Machine-learning estimates, not calculations

P6/mmm TiB2(0001) on R3m MoS2(0001) by estimated r2SCAN+rVV10 (remark: this method failed a lab check: work of separation) -> work of interfacial separation 3.25 J m⁻²
palladium monotelluride (0001)/Ir3Si(001) junction by estimated r2SCAN+rVV10 -> work of interfacial separation 2.93 J m⁻²